Within ML-DFT (r2SCAN), As12P18N5 [P4mm] is found to have a bulk modulus −V(∂P/∂V) of 35 GPa.
Within ML-DFT (r2SCAN), Ba3Zn2Al9 [Immm] is found to have a bulk modulus −V(∂P/∂V) of 47 GPa.
Within ML-DFT (r2SCAN), Ti5S7 [C2/m] is found to have a bulk modulus −V(∂P/∂V) of 85 GPa.
Ir3Mg [Pm-3m] was studied in ML-DFT (r2SCAN), where its bulk modulus −V(∂P/∂V) equals 254 GPa.
Within ML-DFT (r2SCAN), Cd3In3PCl2O5 [Cc] is found to have a bulk modulus −V(∂P/∂V) of 54 GPa.
Mg7Ga [I4/mmm] was studied in ML-DFT (r2SCAN), where its bulk modulus −V(∂P/∂V) equals 43 GPa.
Within ML-DFT (r2SCAN), SrGeAs2 [P4/nmm] is found to have a bulk modulus −V(∂P/∂V) of 49 GPa.
Within ML-DFT (r2SCAN), PuTaTl6Se8 [P-3m1] is found to have a bulk modulus −V(∂P/∂V) of 25 GPa.
Within ML-DFT (r2SCAN), PtCo3La2P4 [P-4m2] is found to have a bulk modulus −V(∂P/∂V) of 146 GPa.
Within ML-r²SCAN+rVV10, B16H28V2O5 [P1] is found to have a bulk modulus −V(∂P/∂V) of 16 GPa.
Zn6Ba5TlLi5K6GeF36 [Cm] was studied in ML-DFT (r2SCAN), where its bulk modulus −V(∂P/∂V) equals 58 GPa.
Within ML-DFT (r2SCAN), Au7Ag4FeAl12La12 [P-62m] is found to have a bulk modulus −V(∂P/∂V) of 73 GPa.
Ca3NiPt2Sn3 [P-62m] was studied in ML-DFT (r2SCAN), where its bulk modulus −V(∂P/∂V) equals 79 GPa.
Within ML-DFT (r2SCAN), Cu24In3ZnMn4 [P31m] is found to have a bulk modulus −V(∂P/∂V) of 135 GPa.
Y3In3Ge4Ir8Pt2 [P63/mmc] was studied in ML-DFT (r2SCAN), where its bulk modulus −V(∂P/∂V) equals 178 GPa.
Within ML-DFT (r2SCAN), InPtCa4 [C2/c] is found to have a bulk modulus −V(∂P/∂V) of 31 GPa.
Within ML-r²SCAN+rVV10, AgY5Te8 [I-4] is found to have a bulk modulus −V(∂P/∂V) of 53 GPa.
Pt2MgYP2 [P6_3/mmc] was studied in ML-DFT (r2SCAN), where its bulk modulus −V(∂P/∂V) equals 123 GPa.
Within ML-DFT (r2SCAN), PtMg3Y4 [P4/mmm] is found to have a bulk modulus −V(∂P/∂V) of 54 GPa.
Within ML-DFT (r2SCAN), NiPtCaSi2 [I-4m2] is found to have a bulk modulus −V(∂P/∂V) of 122 GPa.
Within ML-r²SCAN+U, Ni2CrTi3P6O24 [R3] is found to have a bulk modulus −V(∂P/∂V) of 145 GPa.
Within ML-r²SCAN+rVV10, C11H11FO2 [P2_1] is found to have a bulk modulus −V(∂P/∂V) of 12 GPa.
Within ML-DFT (r2SCAN), DyLa2 [Fmmm] is found to have a bulk modulus −V(∂P/∂V) of 27 GPa.
Within ML-DFT (r2SCAN), NbVBi [Imma] is found to have a bulk modulus −V(∂P/∂V) of 93 GPa.
Within ML-DFT (r2SCAN), Rh6WTi [P4/mmm] is found to have a bulk modulus −V(∂P/∂V) of 285 GPa.
HfCuPtMg3Y3 [P-6] was studied in ML-DFT (r2SCAN), where its bulk modulus −V(∂P/∂V) equals 68 GPa.
RhInAs [P4/nmm] was studied in ML-DFT (r2SCAN), where its bulk modulus −V(∂P/∂V) equals 104 GPa.
Rh2MgB2C [I4/mmm] was studied in ML-DFT (r2SCAN), where its bulk modulus −V(∂P/∂V) equals 204 GPa.
Within ML-DFT (r2SCAN), Tl3Sc5S7 [Immm] is found to have a bulk modulus −V(∂P/∂V) of 58 GPa.
Ni3La2Ge5 [Ibam] was studied in ML-DFT (r2SCAN), where its bulk modulus −V(∂P/∂V) equals 113 GPa.
Within ML-DFT (r2SCAN), ScMgBa2 [P4/mmm] is found to have a bulk modulus −V(∂P/∂V) of 17 GPa.
Within ML-DFT (r2SCAN), AgAl3Ba2Ge4 [P-4m2] is found to have a bulk modulus −V(∂P/∂V) of 59 GPa.